These calculated values have been blurred a little, so none is exact.

For interstitial Ga (Ga_i) diffusion in wurtzite zinc oxide (triply positive) (remark: In r2SCAN a form with the displaced host atom further from the guest, or the host further rearranged, lies up to 0.3 eV below the lowest compact form), the migration barrier (within the (0 0 1) plane) expected from approximate HSE06 is about 1.4 eV.
Using approximate HSE06, we find that the migration barrier (within the (0 0 1) plane) for Zr migration by the interstitial mechanism in MoS2 (P63/mmc, bulk 2H, charge 0) (remark: In r2SCAN a form with the displaced host atom further from the guest, or the host further rearranged, lies up to 0.3 eV below the lowest compact form) is about 1.04 eV.
Using approximate r²SCAN, we find that the migration barrier (along [1 1 0]) for the Hf–vacancy pair moving on the Ge sublattice in rutile germanium dioxide (net charge -4) is 3.23 eV.
Note on interstitial Hf (Hf_i) diffusion in cuprite cuprous oxide (doubly positive) (remark: At the lowest form or the saddle a carrier is only weakly bound, and spreads over much of the supercell; The lowest form's or the saddle's largest moves, in the smaller cell and then in HSE06, add up to over 0.8 Å, so HSE06's value is less sure; At the highest saddle the closed shell isn't the lowest electronic state): migration barrier (in all three dimensions) with approximate r²SCAN is 0.69 eV.
